Values estimated by a neural network for possibly hypothetical materials (not first-principles results):

Task: estimate the ML-r²SCAN+U result for tetragonal Ca6HfO8 (calcium hafnium oxide) in I4/mmm, No. 139.
Answer: electron effective mass 0.65 m_e

Task: estimate the ML-r2SCAN result for tetragonal CaPd2Si2 (calcium palladium silicide) in P4/nmm, No. 129.
Answer: formation energy -0.76 eV/atom

Task: estimate the ML-r²SCAN+rVV10 with HSE06 band edges result for pyroxene-type BiGaO3(001) contacted by hexagonal YCu5(10-10) (remark: this method failed a lab check).
Answer: electron barrier 0.40 eV

Q: What does ML-HSE06 give for InGa3Cu4F16 in C2/m?
A: The electronic permittivity is 2.54.

Task: estimate the ML-r2SCAN result for the (01-12) surface of FeVO3 in R32.
Answer: ionization potential 4.42 eV

Q: What does ML-r2SCAN give for a (111) slab of monoclinic Cd2BiRhO6 (cadmium bismuth rhodium oxide) in C2/m, No. 12?
A: The work function is 5.55 eV.

Q: What does ML-r2SCAN give for tetragonal MgPdHg2 intermetallic in I4/mmm, No. 139?
A: The predicted band gap is 0.00 eV.

Q: What does ML-r2SCAN give for tetragonal As4 In2 Si1 Zn1 in I-42m, No. 121?
A: The shear modulus is 36.1 GPa.

Q: What does ML-r2SCAN give for monoclinic Y4Sc15Be12Cu intermetallic in C2/m, No. 12?
A: The bulk modulus is 66 GPa.

Task: estimate the ML-r2SCAN result for V2AlC on top of GaAs(001).
Answer: interface energy 0.81 J/m²

Q: What does ML-r2SCAN give for a hexagonal ordered Sn1.5Ge0.5C(10-10) slab in P63/mmc, No. 194?
A: The work function is 4.23 eV.

Task: estimate the ML-r²SCAN+rVV10 with HSE06 band edges result for the rhombohedral Bi2Te2Se(0001)/chalcopyrite CuBS2(101) heterojunction.
Answer: valence offset (film less substrate) -0.10 eV

Task: estimate the ML-r²SCAN+rVV10 result for amorphous Si76La13B11 oxynitride with 50% N (remark: a learned potential made the glass).
Answer: density 3.28 g/cm³

Q: What does an ML model of a dielectric-dependent hybrid+SOC give for the BiInO3/YLu0.5Sc0.5O3 interface, strained to Ca0.5Pb0.5HfO3 (001) (remark: this method failed a lab check)?
A: The hole barrier from the first layer into the second is 0.54 eV.

Q: What does ML-r²SCAN+U+rVV10 give for a monoclinic O7 Se2 Zn1(20-1) slab in C2/c, No. 15?
A: The surface energy is 0.47 J/m2.

Q: What does ML-r²SCAN+rVV10 give for a triclinic Al2 As8 F10 O24 Zr3(100) slab in P-1, No. 2?
A: The ionization potential is 8.82 eV.

Q: What does ML-r2SCAN give for orthorhombic Ta3Au5 intermetallic in Pbam, No. 55?
A: The plasma frequency is 3.75 eV.

Q: What does ML-r²SCAN with HSE06's shift give for melt-quenched amorphous Al0.9Ta0.05Si0.05Ox (remark: a learned potential made the glass; this method failed a lab check)?
A: The predicted Tauc gap is 5.55 eV.

Task: estimate the ML-r²SCAN and HSE06 result for rhombohedral Ag8 F24 Ga3 Li3 Pd2 in R3, No. 146.
Answer: electronic permittivity 2.72

Task: estimate the ML-HSE06 result for F on Se's site in Cd4TeSe3 in Pmm2 (remark: further charges may be stable).
Answer: transition level above valence band (+1/0) 1.29 eV

Q: What does ML-r²SCAN+rVV10 with HSE06 band edges give for a lithium atom occupying a cadmium lattice site (LiCd) in cubic Cd3BeTe4 (cadmium beryllium telluride) in P-43m, No. 215 (remark: further charges may be stable)?
A: The transition level above valence band (0/-1) is 0.10 eV.

Task: estimate the ML-r²SCAN+rVV10 result for monoclinic AuBiS3 (gold bismuth sulfide) in P21/m, No. 11.
Answer: formation energy -0.16 eV/atom

Q: What does ML-r2SCAN give for Al and Fe on each other's sites in Sc3FeAl3Si2 in I4/mmm (charge: 0)?
A: The energy to exchange two nearby atoms is 1.55 eV.

Task: estimate the ML-r2SCAN result for orthorhombic C2 O9 Pb1 Sr1 W1 in Pnma, No. 62.
Answer: bulk modulus 58 GPa